{"formula": "ScAuNiSi2", "sg": "C2/m", "xc": "ML-r2SCAN meta-GGA", "B_0 [GPa]": 146}
{"formula": "Be2MnWN4", "sg": "Pmn21", "xc": "ML-HSE06 hybrid DFT", "predicted energy gap [eV]": 3.1}
{"formula": "Ga8W7Se14S8", "sg": "P-6, hexagonal", "xc": "ML-r2SCAN meta-GGA", "predicted energy gap [eV]": 1.2}
{"formula": "ordered Sr0.5Ca0.5Mg3", "sg": "Amm2, orthorhombic", "case": "(100) face", "xc": "ML-RPBE", "RPBE-calculated adsorption energy E_ads for OOH [eV]": 1.8}
{"formula": "Ag(111) in contact with MgWO4(010)", "xc": "ML-r²SCAN+rVV10", "remark": "this method failed a lab check", "ideal work of separation [J/m^2]": 0.5}
{"formula": "K6AlSb3", "sg": "P21/m, monoclinic", "xc": "ML-r²SCAN+rVV10", "hole effective mass m_h* [m_e]": 2.3}
{"formula": "Rb2Ho6MoS13", "sg": "P2/c", "xc": "ML-r²SCAN+rVV10", "B_0 [GPa]": 40}
{"formula": "Ag2Al2O3S", "sg": "C2, monoclinic", "xc": "ML-r²SCAN+rVV10", "hole effective mass m_h* [m_e]": 2.7}
{"formula": "non-crystalline Si–Y–Sc–O (17.5 at.% Si, 12 at.% Y, 6.9 at.% Sc and 63.5 at.% O)", "xc": "ML-r2SCAN meta-GGA", "remark": "a learned potential made the glass", "predicted gap with tail states [eV]": 4.5}
{"formula": "Pd4IrIn2Al", "sg": "Pbam", "xc": "ML-r²SCAN+rVV10", "shear modulus μ [GPa]": 56}
{"formula": "non-crystalline Hf–Si–Zr–O–N (25.7 at.% Hf, 6.1 at.% Si, 3.9 at.% Zr, 50.2 at.% O and 14.1 at.% N)", "xc": "ML-r²SCAN+rVV10", "remark": "a learned potential made the glass", "Young modulus [GPa]": 146}
{"formula": "non-crystalline Zr–Ti–Hf–O (17 at.% Zr, 9.7 at.% Ti, 6.7 at.% Hf and 66.7 at.% O)", "xc": "ML-r2SCAN meta-GGA", "remark": "a learned potential made the glass", "static dielectric constant ε_0": 24}